{"formula": "InGa2S4(100) slab", "sg": "P4/nnc", "case": "from the bulk band edges", "xc": "ML-hybrid DFT (HSE06)", "ionization energy [eV]": 7.07}
{"formula": "NdP5(10-2) slab", "sg": "P21/m", "case": "from the bulk band edges", "xc": "ML-DFT (r2SCAN)", "remark": "4f levels left out", "ionization energy [eV]": 4.95}